# Properties predicted by machine learning for possibly hypothetical materials (not first-principles results)

At the ML-r²SCAN+rVV10 with HSE06 band edges level, an Ir (100) (Fm-3m) contact on MgSiAs2 (100) (I-42d) (remark: this method failed a lab check) shows an electron barrier of 1.11 eV.
At the ML-r²SCAN+rVV10 with HSE06 band edges level, Fm-3m LuS(100) on Fm-3m BaSe(100) (remark: this method failed a lab check) shows an electron barrier of 0.00 eV.
According to ML-r²SCAN+rVV10 with HSE06 band edges, a Pt (111) (Fm-3m) contact on Sb2Se3 (100) (Pnma) (remark: this method failed a lab check) has an electron barrier of 0.77 eV.
According to ML-r²SCAN+rVV10 with HSE06 band edges, an Al (111) (Fm-3m) contact on GaF3 (10-14) (R-3c) (remark: this method failed a lab check) has an electron barrier of 1.41 eV.
At the ML-r²SCAN+rVV10 with HSE06 band edges level, an Os (10-10) (P63/mmc) contact on GaGeTe (0001) (R-3m) (remark: this method failed a lab check) shows an electron barrier of 0.44 eV.
At the ML-r²SCAN+rVV10 with HSE06 band edges level, a NiSi2 (111) (Fm-3m) contact on BaTiO3 (100) (P4mm) (remark: this method failed a lab check) shows an electron barrier of 0.08 eV.
According to ML-r²SCAN+rVV10 with HSE06 band edges, a Cu2GeTe3 (010) (Imm2) contact on SnO2 (110) (P42/mnm) (remark: this method failed a lab check) has an electron barrier of -0.29 eV.
At the ML-r²SCAN+rVV10 with HSE06 band edges level, a PtSi (100) (Pnma) contact on NaBr (100) (Fm-3m) (remark: this method failed a lab check) shows an electron barrier of 2.46 eV.